tetragonal Ba₃SiO₅(112) on a monoclinic Pb₂O₃(100) substrate by ML-r2SCAN+rVV10 (remark: this method failed a lab check) -> ideal work of separation (W_sep) 0.95 J m-2
trigonal dimagnesium silicate (P-3m1, no. 164), substitutional Cl on the O site, in the growth regime where the defect forms most readily by ML-r2SCAN with HSE06 band edges (remark: further charges may be stable) -> formation energy with the Fermi level at midgap 2.36 eV
Ce3WSi (Fmmm), (102) surface by ML-r2SCAN -> WF 2.90 eV
CaMgSi2O6 (C2/c), Sb on Si's site, in the growth that favours it most by ML-r2SCAN with HSE06 band edges (remark: further charges may be stable) -> formation energy with the Fermi level at midgap 1.98 eV
LaAlSi2S6 (C2/c) by ML-r2SCAN -> predicted energy gap 2.22 eV
Hf15TiO32 (Im-3m) by an ML model of an optimally tuned hybrid with spin-orbit coupling -> predicted energy gap 4.66 eV
FePt3Si2 (P63/mmc) by ML-r2SCAN -> E_f -0.53 eV/atom
KNbO₃/PbTiO₃ heterojunction, (001) orientation, at the in-plane lattice constant of Ca₀.₅Pb₀.₅Zr₀.₅Ge₀.₅O₃ by an ML model of a dielectric-dependent hybrid + spin-orbit coupling (remark: this method failed a lab check) -> VBO (KNbO₃ − PbTiO₃) -1.02 eV
glassy 58HfO₂·33ZrO₂·9SiO₂ by ML-r2SCAN+rVV10 (remark: a learned potential made the glass) -> ρ 7.55 g/cc
monolayer HfS₂ contacted by Rh(111) by ML-r2SCAN+rVV10 -> ideal work of separation (unrelaxed) 1.64 J m-2
tetragonal yttrium disilicide (I4₁/amd, no. 141), (001) slab by ML-BEEF-vdW, on RPBE's structures -> adsorption energy ΔE_H calculated with the BEEF-vdW functional 0.08 eV
monoclinic SrYBO₄ (P2₁/m, no. 11), Sr_Y–Y_Sr double antisite, charge: 0 by ML-r2SCAN -> swap energy ΔE_swap for two nearby atoms 1.29 eV